Ag(111) on SiO2(111) (α-cristobalite structure)
functional: ML-r²SCAN+rVV10 with HSE06 band edges
electron Schottky barrier: 4.79 eV

Sb(0001)/Li<sub>2</sub>O(111) stack
functional: ML-r²SCAN+rVV10 with HSE06 band edges
electron Schottky barrier: 5.43 eV

Cr(110)/LiF(110) stack
functional: ML-r²SCAN+rVV10 with HSE06 band edges
electron Schottky barrier: 5.23 eV

Sn(100)/LaInO<sub>3</sub>(100) stack
functional: ML-r²SCAN+rVV10 with HSE06 band edges
electron Schottky barrier: 1.22 eV

Na(110)/zinc blende-type SiC(110) stack
functional: ML-r²SCAN+rVV10 with HSE06 band edges
electron Schottky barrier: 0.48 eV

Sn(100) on Na2O(111) (antifluorite structure)
functional: ML-r²SCAN+rVV10 with HSE06 band edges
electron Schottky barrier: 2.13 eV

Pt<sub>3</sub>Sn(111)/LiYF<sub>4</sub>(112) stack
functional: ML-r²SCAN+rVV10 with HSE06 band edges
electron Schottky barrier: 4.71 eV

Cr(110)/PbO(001) stack
functional: ML-r²SCAN+rVV10 with HSE06 band edges
electron Schottky barrier: 0.54 eV

K(110) on PbWO4(101) (scheelite structure)
functional: ML-r²SCAN+rVV10 with HSE06 band edges
electron Schottky barrier: 0.59 eV

Rh(111)/MgAl<sub>2</sub>O<sub>4</sub>(001) stack
functional: ML-r²SCAN+rVV10 with HSE06 band edges
electron Schottky barrier: 3.63 eV

Zn(0001)/HfGeO<sub>4</sub>(001) stack
functional: ML-r²SCAN+rVV10 with HSE06 band edges
electron Schottky barrier: 1.32 eV

Pb(111)/ZnGa<sub>2</sub>O<sub>4</sub>(001) stack
functional: ML-r²SCAN+rVV10 with HSE06 band edges
electron Schottky barrier: 0.74 eV

Pb(001)/rutile-type SiO<sub>2</sub>(110) stack
functional: ML-r²SCAN+rVV10 with HSE06 band edges
electron Schottky barrier: 2.83 eV

Zn(0001)/KBr(110) stack
functional: ML-r²SCAN+rVV10 with HSE06 band edges
electron Schottky barrier: 2.50 eV

Pt(001)/ZnO(11−20) stack
functional: ML-r²SCAN+rVV10 with HSE06 band edges
electron Schottky barrier: 0.57 eV

Au(111)/Y<sub>2</sub>Si<sub>2</sub>O<sub>7</sub>(111) stack
functional: ML-r²SCAN+rVV10 with HSE06 band edges
electron Schottky barrier: 3.40 eV

Sb(0001)/LiTaO<sub>3</sub>(10−10) stack
functional: ML-r²SCAN+rVV10 with HSE06 band edges
electron Schottky barrier: 1.78 eV

Pt(111)/MgTiO<sub>3</sub>(10−14) stack
functional: ML-r²SCAN+rVV10 with HSE06 band edges
electron Schottky barrier: 1.90 eV

In(101)/NaCl(001) stack
functional: ML-r²SCAN+rVV10 with HSE06 band edges
electron Schottky barrier: 2.71 eV

Ir(111)/PbWO<sub>4</sub>(101) stack
functional: ML-r²SCAN+rVV10 with HSE06 band edges
electron Schottky barrier: 2.38 eV

Pt<sub>3</sub>Sn(111)/MgO(110) stack
functional: ML-r²SCAN+rVV10 with HSE06 band edges
electron Schottky barrier: 3.46 eV

Ga(010)/NaF(110) stack
functional: ML-r²SCAN+rVV10 with HSE06 band edges
electron Schottky barrier: 3.01 eV

Os(0001)/Li<sub>2</sub>O(111) stack
functional: ML-r²SCAN+rVV10 with HSE06 band edges
electron Schottky barrier: 5.40 eV

CuAu(101)/Bi<sub>2</sub>O<sub>3</sub>(−101) stack
functional: ML-r²SCAN+rVV10 with HSE06 band edges
electron Schottky barrier: 1.65 eV